Learned estimates of DFT results for possibly hypothetical materials:

ML-r2SCAN+rVV10 gives orthorhombic Ca₂ZnBiSb [Cmc2₁] a phonon free energy at 1000 K of -479 meV/atom.